Estimated by a model fitted to DFT

- cuprite Cu$_2$O, germanium diffusing interstitially, net charge +4: ML-predicted DFT (r2SCAN) migration barrier 0.88 eV
- hexagonal La$_2$O$_3$, nickel diffusing interstitially, singly positive: ML-DFT (r2SCAN) migration barrier 0.68 eV
- bixbyite Y$_2$O$_3$, diffusion of the Te$_{\mathrm{O}}$-Va$_{\mathrm{O}}$ complex, doubly positive: estimated hybrid DFT (HSE06) migration barrier 2.2 eV
- zinc blende ZnSe, chromium diffusing interstitially, triply positive: ML-estimated DFT (r2SCAN) migration barrier 1.12 eV
- Si in Fd-3m, Ru migration by the vacancy mechanism, diamond-cubic, on Si's site, paired with a vacancy of Si, charge +2: surrogate hybrid DFT (HSE06) migration barrier 2.06 eV
- bulk 2H-WS$_2$, tin diffusing interstitially, net charge 0: ML-estimated DFT (r2SCAN) migration barrier 1.19 eV
- bulk 2H-WSe$_2$, chromium diffusing interstitially, triply positive: ML-predicted DFT (r2SCAN) migration barrier 1.4 eV
- CaF2 in Fm-3m, Br migration by the interstitial mechanism, fluorite-type, charge +1: ML-DFT (r2SCAN) migration barrier 1 eV